Machine-learning estimates (not simulated directly)

Calculations on Fddd RuGa2(001) on P63/mmc BN(0001) with ML-r2SCAN+rVV10 with HSE06 band edges yield a valence band offset of RuGa2 with respect to BN of 3.00 eV. Calculations on a (11-3)-oriented surface of Al3AsS3 (space group Cm, no. 8) with ML-r2SCAN+rVV10 yield a surface energy of 0.75 J/m^2.